A machine-learned model estimated all of the following values to approximate the stated functional; they are not calculations or measurements. Some random noise has been added.

For the neutral binding energy (referenced to the two isolated neutral defects, positive if pairing is favoured) of the nearest-neighbour pair of the Ti adatom and a single F atom replacing Se in 1L WSe$_{2}$, ML-predicted DFT-HSE06 yields about 3.72 eV.
For a system consisting of the 1NN complex of Cu on the W sublattice with a single As atom replacing Se in 1L WSe$_{2}$, the ML-predicted DFT-HSE06 binding energy (separated minus paired, all defects neutral) is 1.04 eV.
The ML-predicted DFT-HSE06 value of the binding energy (neutral pair from neutral constituents, energy cost of separating the pair) for a gold–sodium defect pair (Auᵢ–Naᵢ) in cubic Sc₂O₃ (Ia-3) is 3.0 eV.
The ML-predicted DFT-HSE06 Eb for neutral pair from neutral constituents (energy cost of separating the pair) for the Cl_i–Cl_O pair in alpha-alumina is about 4.68 eV.
For the pairing energy (neutral defects, positive if bound) of a vacancy of S next to F on S's site in zinc-blende ZnS (F-43m), ML-predicted DFT-HSE06 yields 1.3 eV.
ML-predicted DFT-HSE06 predicts the binding energy (positive if they attract) (between neutral defects) for Te on the C site complexed with interstitial Au (Te_C–Au_i) in 4H-SiC to be 2.0 eV.
In ML-predicted DFT-HSE06, the complex binding energy (neutral defects, isolated defects minus complex) associated with C on O's site next to interstitial Ru in HfO2 (Pca21) is about 4.9 eV.
The ML-predicted DFT-HSE06 value of the E_bind (neutral defects, > 0 is attractive) for Te on Sb's site next to interstitial Mn in zinc-blende GaSb (F-43m) is 0.34 eV.
The E_b (positive means attraction) for neutral defects that ML-predicted DFT-HSE06 assigns to the complex formed by Pd in an interstitial position and Sb incorporated on the O sublattice in cassiterite (tin dioxide) is 2.2 eV.
The table lists the ML-predicted DFT-HSE06 binding energy (drop in energy from two distant neutral defects to one neutral pair) for the centre in 1L WS$_{2}$ resulting from the capture of an added Sc atom on top of the layer by a vacancy left by a missing S atom as about 3.4 eV.
